Surrogate-model predictions

At the ML-HSE06 level, the Be_i-Ge_Ga associate in zinc-blende GaAs [F-43m, No. 216] shows an E_bind for Ge_Ga^1+ + Be_i^2+ ⇌ (Ge_Ga–Be_i)^3+ (positive means attraction) of -0.75 eV.
According to ML-estimated HSE06, the Mn_i-W_Hf associate in ferroelectric orthorhombic HfO2 (remark: shallow levels aren't counted) has a (6+/5+) CTL above the VBM of 1.09 eV.
At the surrogate HSE06 level, the F_i-Na_Ga associate in beta-Ga2O3 shows an E_bind for EF at the CBM (positive means attraction) of -0.09 eV.
According to ML-estimated HSE06, the Se_O-Hf_Ti associate in rutile (TiO2) has an E_bind for Hf_Ti^0 + Se_O^2+ ⇌ (Hf_Ti–Se_O)^2+ (positive means attraction) of -0.13 eV.
According to estimated HSE06, Cu on Ce's site next to a vacancy of Ce in ceria (CeO2) [Fm-3m] has an E_bind for Cu_Ce^2- + V_Ce^2- ⇌ (Cu_Ce–V_Ce)^4- (positive means attraction) of 0.82 eV.
According to ML-estimated r2SCAN, Cu interstitial migration in 4H-SiC [P63mc, No. 186] (+2 charge state) has a migration barrier of 1.66 eV.
At the ML-HSE06 level, the S_Si-Pd_Si associate in Si-I shows an E_bind for Pd_Si^0 + S_Si^1+ ⇌ (Pd_Si–S_Si)^1+ (positive means attraction) of 1.54 eV.
According to ML-predicted HSE06, the Zr_Ga-Sb_Ga associate in CuAu-I ordered In0.5Ga0.5As [P-4m2, No. 115] (chemically ordered alloy) has an E_bind for Sb_Ga^2+ + Zr_Ga^1+ + e⁻ ⇌ (Sb_Ga–Zr_Ga)^2+ (positive means attraction) of -0.41 eV.
At the surrogate HSE06 level, the Lu_Mo-Ga_Mo associate in molybdenite (MoS2) [P63/mmc, No. 194] shows an E_bind for Ga_Mo^0 + Lu_Mo^1- ⇌ (Ga_Mo–Lu_Mo)^1- (positive means attraction) of 0.39 eV.
According to ML-r2SCAN, P migration by the vacancy mechanism in Y2O3 [Ia-3] (bixbyite, on O's site, paired with a vacancy of O, charge -1) has a migration barrier of 2.81 eV.
At the ML-estimated HSE06 level, the Mg_Si-Ba_Si associate in β-Si3N4 (remark: shallow levels aren't counted) shows a (1-/2-) CTL above the VBM of 1.82 eV.
At the estimated HSE06 level, the Ta_Ga-Ag_Ga associate in hexagonal GaN shows an E_bind for Ag_Ga^1- + Ta_Ga^2+ ⇌ (Ag_Ga–Ta_Ga)^1+ (positive means attraction) of 1.25 eV.
At the ML-HSE06 level, As on N's site next to Zn on Al's site in wurtzite AlN [P63mc] (remark: shallow levels aren't counted) shows a (1+/0) CTL above the VBM of 1.41 eV.
According to ML-predicted HSE06, the La_Hf-Fe_Hf associate in monoclinic ordered Hf0.5Zr0.5O2 [Pc, No. 7] (chemically ordered alloy) (remark: shallow levels aren't counted) has a (2+/1+) CTL above the VBM of 0.4 eV.
According to surrogate HSE06, a potassium-on-zinc substitution adjacent to a scandium-on-indium substitution in IGZO [P2/m] (ordered alloy) has an E_bind for EF at the CBM (positive means attraction) of 0.09 eV.
At the ML-predicted HSE06 level, the Ni_i-V_C associate in cubic diamond (C) (remark: shallow levels aren't counted) shows a (1-/2-) CTL above the VBM of 4.8 eV.